Estimated by a model fitted to DFT

We ran ML-estimated r²SCAN+rVV10 on Na3OCl(100) (Pm-3m) with a Ti8C5(01-12) (R-3m) overlayer (remark: this method failed a lab check: work of separation) and found that its work of separation is 2.05 J/m².